ML estimates for materials that may not exist (not calculations):

With ML-r2SCAN, we obtain for Ga4MgSrO8 (Imm2, orthorhombic) a cV(298 K) of 0.51 J g⁻¹ K⁻¹.

With ML-r2SCAN, we obtain for Cu2LaSi2 (C2/m, monoclinic) a cV(298 K) of 0.35 J g⁻¹ K⁻¹.

Calculations on Co2EuSb2 (I4/mmm, tetragonal) with ML-r2SCAN yield a cV(298 K) of 0.23 J g⁻¹ K⁻¹.

Calculations on NbScN2 (R-3m, rhombohedral) with ML-r2SCAN yield a cV(298 K) of 0.46 J g⁻¹ K⁻¹.

Calculations on InPt6Ni (P4/mmm, tetragonal) with ML-r2SCAN yield a cV(298 K) of 0.14 J g⁻¹ K⁻¹.

With ML-r2SCAN+U+rVV10, we obtain for CoF2 (P-3m1) a cV(298 K) of 0.66 J g⁻¹ K⁻¹.

Calculations on Bi4Te3S3 (R3m) with ML-r2SCAN+rVV10 yield a cV(298 K) of 0.18 J g⁻¹ K⁻¹.

Calculations on BeRb2Te2 (Immm, orthorhombic) with ML-r2SCAN+rVV10 yield a cV(298 K) of 0.26 J g⁻¹ K⁻¹.

With ML-r2SCAN+rVV10, we obtain for Ca2SF2 (Pc) a cV(298 K) of 0.74 J g⁻¹ K⁻¹.

Calculations on NaGe2MnO6 (C2/c) with ML-r2SCAN+U yield a cV(298 K) of 0.58 J g⁻¹ K⁻¹.

With ML-r2SCAN, we obtain for BaSrNiF6 (Aea2) a cV(298 K) of 0.51 J g⁻¹ K⁻¹.

With ML-r2SCAN, we obtain for Ir7Fe (Fm-3m, cubic) a cV(298 K) of 0.14 J g⁻¹ K⁻¹.